Neural-network predictions for materials that may not exist

With ML-DFT-r2SCAN, we obtain for intermetallic CrIrPd2 (P-6m2) an incompressibility of 206 GPa. With ML-r2SCAN+rVV10 with HSE06 band edges, we obtain for KCl(110) covered by TiN(001) an n-SBH of 1.60 eV. Calculations on a-Zr0.95Si0.05O1.33N0.44 with ML-DFT-r2SCAN (remark: a learned potential made the glass) yield a total dielectric constant (electronic + ionic) of 26.2. Calculations on Sr3SnSe2S2 (Cm) with ML-r2SCAN+rVV10 and HSE06 yield a static dielectric constant ε_0 of 18.0. With ML-DFT-r2SCAN, we obtain for LiAg2VO4 (lithium silver vanadium oxide) (I-42m) a hole effective mass of 1.90 m₀. Calculations on CoMn(SO4)3 (Cc) with ML-r2SCAN+U yield an electron band mass of 4.8 m₀. With ML-r2SCAN+rVV10, we obtain for Ta2N(11-2-1) (P-31m) covered by NbAs2(20-1) (C2/m) (remark: this method failed a lab check) a work of separation (WoS) of 3.14 J/m². Calculations on the interchange of one Ga atom and one Nb atom in Ba2Ti12NbCr3GaO39 (Fm-3m) (charge: 0) with ML-DFT-r2SCAN yield a ΔE for site exchange of a nearby atom pair of 0.10 eV.